# A fitted model's guesses for real and hypothetical materials (not first-principles results)

[ML-r2SCAN] GaPd2Al(1 0 1) slab in Pnma: vacuum work function = 4.53 eV
[ML-r²SCAN+rVV10] amorphous Ge42Te40S18 (remark: a learned potential made the glass): formation energy per atom = -0.02 eV/atom
[ML-r²SCAN+rVV10] amorphous 74.6ZnO-21.8GeO2-3.6Ga2O3 (mol%) (remark: a learned potential made the glass): formation energy per atom = -1.65 eV/atom
[ML-r²SCAN+rVV10] amorphous In44Sn30Al17Ga9 oxide (remark: a learned potential made the glass): formation energy per atom = -2.02 eV/atom
[ML-r2SCAN] YTi6Ag6Rh3C in C2/m: formation energy = -0.42 eV/atom
[ML-r2SCAN] La3SnN(0001) slab in P63/mmc: surface energy per unit area = 0.81 J/m^2
[ML-r²SCAN+rVV10] LaPO4(001) (monazite structure) covered by Pb(111) (remark: this method failed a lab check): reversible work per unit area to separate the interface into two free surfaces = 0.39 J/m^2
[ML-r2SCAN] Ru (elemental ruthenium) in P63/mmc, dilute limit of Zn doping: ΔH_sol (elemental solute reference) = 0.47 eV
[ML-r2SCAN] Ba2Pd6ZnB in R-3m: B0 = 91 GPa
[an ML model of the study of adsorption in HSE06 (starting from r²SCAN's structures)] HoPdSn(11-21) slab in P-62m: energy of adsorption of NH from the Heyd–Scuseria–Ernzerhof (HSE06) functional = -0.65 eV
[ML-r2SCAN] HgMoO4 (mercuric molybdate) in P6422, at 300 K: lattice contribution to thermal conductivity in the isotopically pure limit = 1.55 W m⁻¹ K⁻¹
[ML-r²SCAN with HSE06 band edges] interface between ZrNi2Si2 and AlGaAs2(001) (remark: this method failed a lab check): n-type Schottky barrier = 0.97 eV
[ML-r2SCAN] K3LaZr6N3O8 in R-3m: estimated bandgap energy = 0.00 eV
[ML-r2SCAN] La3Y2 in P-3m1, La–Y antisite pair, charge: 0: formation energy of a close antisite pair = 0.00 eV
[ML-r²SCAN+rVV10] Sb2TaAuTe4 in I-42m (remark: without LO-TO splitting): highest-frequency Γ mode without LO–TO splitting = 188 cm^-1
[ML-r²SCAN+rVV10] amorphous 48.1ZrO2-20.8Nb2O5-22.1SiO2-9.1Al2O3 (mol%) (remark: a learned potential made the glass): formation energy per atom = -3.18 eV/atom